NbPt3 (I4/mmm) by ML-r²SCAN, quasi-harmonic to first order → mean linear thermal expansion coefficient at 300 K from r2SCAN 8 10⁻⁶/K
C4H2BrN3S2 (Pna21) by ML-r²SCAN+rVV10 → electron band mass 6 m_0
Ga(010)/rutile-structured SnO2(101) interface by ML-r²SCAN+rVV10 with HSE06 band edges → electron injection barrier -0.3 eV
Ca4HfSnO8 (R3m) by ML-r²SCAN (remark: without LO-TO splitting) → highest Γ-point phonon frequency 680 cm⁻¹
CaGa2O4 (Pna21), Mg on Ga's site by ML-r²SCAN with HSE06 band edges (remark: further charges may be stable) → E(-1/0) - E_VBM 1.6 eV
glassy Te0.86Ge0.07Se0.07 by ML-r²SCAN with HSE06's shift (remark: a learned potential made the glass; this method failed a lab check) → estimated optical band gap (Tauc) 0.5 eV
BaCaHf7O16 (R3) by ML-HSE → estimated band gap 6.0 eV
MgCd7Te8 (F-43m), Li on Mg's site by ML-HSE (remark: further charges may be stable) → E(-1/0) - E_VBM 0.1 eV
Ti2PtZn2 (I4/mmm) by ML-r²SCAN → estimated band gap 0.0 eV
Mn3B3Te2P3Se (Pmc21) by ML-r²SCAN+U and HSE06 → static dielectric constant κ 10
TmTh14Mg2Zn7In21 (10-1) surface (C2/m) by ML-r²SCAN → surface formation energy 1.1 J/m²
Rb2Tl3NpO6 (P3) by ML-r²SCAN → m_h* 1.7 m_0